Surrogate-model predictions

surrogate HSE06 gives As on C's site next to Ti on Si's site in 4H-SiC (remark: shallow levels aren't counted) a transition level above valence band (+1/0) of 2.34 eV.